Predictions of a model fitted to DFT for known or invented materials (not first-principles results)

We ran ML-r2SCAN+rVV10 on Y2Hf4AgTe10 [C2/m] and found that its lowest plasmon is 11 eV.
When CaAu4Al6 [P-6m2] is calculated with ML-r2SCAN meta-GGA, the lowest plasmon is 15 eV.
We ran ML-r2SCAN meta-GGA on Ti5Fe4Rh [P4/mmm] and found that its lowest plasmon is 13 eV.
When MgScV2Fe2PdRu [P4mm] is calculated with ML-r2SCAN meta-GGA, the lowest plasmon is 12 eV.